monolayer ZrS2 on Ta2Se
functional: ML-r²SCAN+rVV10
work of adhesion W_adh for rigid separation: 0.43 J m-2

monolayer GaTe on NbS2
functional: ML-r²SCAN+rVV10
work of adhesion W_adh for rigid separation: 0.29 J m-2

phosphorene monolayer in contact with Y(10-10)
functional: ML-r²SCAN+rVV10
work of adhesion W_adh for rigid separation: 4.51 J m-2

SnS monolayer in contact with Cr(100)
functional: ML-r²SCAN+rVV10
work of adhesion W_adh for rigid separation: 4.76 J m-2

PtTe2 monolayer in contact with In(101)
functional: ML-r²SCAN+rVV10
work of adhesion W_adh for rigid separation: 0.57 J m-2

monolayer PdS2 on Ga(010)
functional: ML-r²SCAN+rVV10
work of adhesion W_adh for rigid separation: 1.29 J m-2

SnSe monolayer in contact with ZrTe2
functional: ML-r²SCAN+rVV10
work of adhesion W_adh for rigid separation: 0.34 J m-2

ZrS2 monolayer in contact with RhTe2
functional: ML-r²SCAN+rVV10
work of adhesion W_adh for rigid separation: 0.28 J m-2

GeSe monolayer in contact with PdBi2
functional: ML-r²SCAN+rVV10
work of adhesion W_adh for rigid separation: 0.45 J m-2

SnSe2 monolayer in contact with Pd(100)
functional: ML-r²SCAN+rVV10
work of adhesion W_adh for rigid separation: 2.59 J m-2

ZrSe2 monolayer in contact with PtTe
functional: ML-r²SCAN+rVV10
work of adhesion W_adh for rigid separation: 0.30 J m-2

monolayer GeS on Ta2Se
functional: ML-r²SCAN+rVV10
work of adhesion W_adh for rigid separation: 0.33 J m-2